Within ML-r2SCAN+rVV10, amorphous ZrO₂-Al₂O₃-La₂O₃ (molar ratio 65.8:24.2:10.1) (remark: a learned potential made the glass) is found to have a formation energy of -3.55 eV/atom.

amorphous Ti49Hf47Lu4 oxide was studied in ML-r2SCAN+rVV10 (remark: a learned potential made the glass), where its formation energy equals -3.53 eV/atom.

Within ML-r2SCAN+rVV10, amorphous Sn₀.₈₂Si₀.₁₈O₁.₄₁N₀.₄ (remark: a learned potential made the glass) is found to have a formation energy of -1.63 eV/atom.

Within ML-r2SCAN+rVV10, amorphous Ni79Si16Y5 oxide (remark: a learned potential made the glass) is found to have a formation energy of -1.98 eV/atom.